Surrogate-model predictions

At the ML-HSE06 level, the Hf_Ga-Sc_Ga complex in wurtzite GaN shows a binding energy (positive if they attract) (Fermi level at the conduction band's bottom) of 0.1 eV.
At the estimated HSE06 level, Y on Ga's site next to interstitial Cu in zinc-blende GaAs shows a neutral-state association energy of 0.19 eV.
According to estimated HSE06, a single P atom replacing Si as a nearest neighbour of one Pd atom in place of a host Si atom in SiGe, ordered as zinc blende (the real alloy is random) has a pair binding energy for a Fermi level at the valence band's top of 0 eV.
At the surrogate HSE06 level, a complex of a sodium atom occupying a zirconium site and sodium in place of one zirconium atom in monoclinic ZrO2 [P21/c] shows a binding energy (positive if they attract) (Na_Zr(-3) + Na_Zr(-1) → Na_Zr–Na_Zr(-4)) of 0.36 eV.
At the ML-HSE06 level, Hf on the O site next to an extra, interstitial O atom in monoclinic HfO2 shows a complex binding energy for total charge -3 of 0.8 eV.
At the ML-HSE06 level, an O interstitial beside an Al atom occupying a Si site in α-quartz SiO2 [P3221] shows a complex binding energy for total charge -3 of -1.47 eV.
At the ML-predicted HSE06 level, a Ca atom occupying an In site beside Al at an In site in InGaZnO4 [P2/m] (an ordered alloy) shows a binding energy for all-neutral constituents of 0.29 eV.
According to estimated HSE06, the nearest-neighbour configuration of substitutional Ti on the Al site and the Lu_Al substitutional defect in α-Al2O3 [R-3c] has an energy lowering upon pairing, Lu_Al(+1) + Ti_Al(+1) → Lu_Al–Ti_Al(+2) of -0.17 eV.
According to ML-predicted HSE06, a complex of an I_N substitution and substitutional zirconium on the boron sublattice in BN [F-43m] has a stabilization energy of the pair in I_N(0) + Zr_B(-1) → I_N–Zr_B(-1) of 2.21 eV.
At the surrogate HSE06 level, one C atom in place of a host La atom and Ti occupying one La site on neighbouring sites in hexagonal La2O3 shows a binding energy for C_La(-1) + Ti_La(+1) → C_La–Ti_La(0) of 1.03 eV.
According to ML-HSE06, the V_O-Li_i complex in bixbyite In2O3 has a binding energy at E_F = the host's own trapped hole's level of -0.63 eV.
According to ML-estimated HSE06, the Na_Si-Te_O pair in sinoite (Si2N2O) has a binding energy (positive if they attract) (Na_Si(-2) + Te_O(0) → Na_Si–Te_O(-2)) of 2.41 eV.
According to estimated HSE06, the nearest-neighbour configuration of one S atom in place of a host Si atom and Pd occupying one Si site in diamond cubic Si has a binding energy (positive if they attract) (Pd_Si(0) + S_Si(+1) → Pd_Si–S_Si(+1)) of 1.54 eV.
At the ML-estimated HSE06 level, a Cd atom occupying an Y site paired with Hf on the Y site in bixbyite Y2O3 shows an energy released by the reaction Cd_Y(-1) + Hf_Y(+1) → Cd_Y–Hf_Y(0) of 0.45 eV.
At the ML-estimated HSE06 level, B on Si's site next to F on C's site in 4H-SiC [P63mc] shows a binding energy (attraction positive) for B_Si(-1) + F_C(+2) → B_Si–F_C(+1) of 2.53 eV.
At the ML-predicted HSE06 level, C substituting for Hf adjacent to a single F atom replacing O in Hf0.5Zr0.5O2 in hafnia's polar orthorhombic form, with Hf and Zr in alternate (001) planes shows a binding energy (attraction positive) for C_Hf(-2) + F_O(+1) → C_Hf–F_O(-1) of 1.03 eV.
At the ML-predicted HSE06 level, Se on O's site next to Si on Sn's site in rutile SnO2 [P42/mnm] shows a complex binding energy for total charge +4 of 1.67 eV.
According to estimated HSE06, the O_C-Be_i pair in diamond has a binding energy for O_C(0) + Be_i(0) → O_C–Be_i(0) of 3.77 eV.
According to ML-predicted HSE06, a complex of N in place of one P atom and Na replacing a Ga atom in zinc-blende GaP has a binding energy of the pair in charge state -1 of 0.9 eV.
According to estimated HSE06, As on W's site next to Re on W's site in 2H-WSe2 [P63/mmc] has a binding energy evaluated at the valence band's top of -0.04 eV.
At the ML-HSE06 level, Si on Al's site next to W on Al's site in wurtzite AlN [P63mc] shows a binding energy of the neutral pair of 1.45 eV.
According to ML-estimated HSE06, substitutional Mo on the Zn site immediately neighbouring the Se monovacancy in zinc-blende ZnSe [F-43m] has a binding energy (positive if they attract) (Fermi level at the conduction band's bottom) of 1.29 eV.
According to ML-predicted HSE06, the Cl_O-Fe_Hf complex in hafnon, HfSiO4 has a defect-pair binding energy for Cl_O(+1) + Fe_Hf(+1) → Cl_O–Fe_Hf(+2) of 0.2 eV.
At the estimated HSE06 level, substitutional Ca on the Zn site next to the N_O substitutional defect in wurtzite ZnO [P63mc] shows a complex binding energy with E_F at the valence band's top of 0.17 eV.
According to ML-HSE06, S on O's site next to interstitial N in cuprite (Cu2O) has a complex binding energy with E_F at mid-gap of 0.01 eV.
At the estimated HSE06 level, the Zr_Ga-Be_i pair in β-Ga2O3 shows a binding energy (positive if they attract) (Fermi level at the conduction band's bottom) of 0.18 eV.
According to ML-predicted HSE06, the first-neighbour pair formed by Cu at an interstitial site and Na substituting for Ca in CaF2 [Fm-3m] has a binding energy evaluated at the conduction band's bottom of -0.27 eV.
According to ML-HSE06, Br in place of one Te atom beside Br on the Te site in zinc-blende CdTe [F-43m] has a binding energy (positive if they attract) (Br_Te(+1) + Br_Te(+1) + 2 e⁻ → Br_Te–Br_Te(0)) of -0.04 eV.
At the estimated HSE06 level, one Bi atom in place of a host Ge atom directly beside a single Li interstitial in germanium shows a defect-pair binding energy for Bi_Ge(+1) + Li_i(+1) → Bi_Ge–Li_i(+2) of -0.28 eV.
According to ML-estimated HSE06, the Ca_Ga-Ca_In pair in CuAu-I ordered InGaAs2 (an ordered alloy) has a fixed-charge binding energy for Ca_Ga(-1) + Ca_In(-1) + 2 h⁺ → Ca_Ga–Ca_In(0) of -0.02 eV.
According to ML-predicted HSE06, Be occupying one Ti site immediately neighbouring one Al atom in place of a host Ti atom in rutile TiO2 [P42/mnm] has a binding energy for Al_Ti(0) + Be_Ti(+1) → Al_Ti–Be_Ti(+1) of 0.73 eV.
At the ML-HSE06 level, the In_Mo-H_i pair in 2H-MoS2 [P63/mmc] shows a reaction energy gain for In_Mo(-1) + H_i(+1) → In_Mo–H_i(0) of 0.71 eV.